1. CaTi2O5 [#59]: ML-r2SCAN shifted to the HSE06 gap 589 nm birefringence 0.107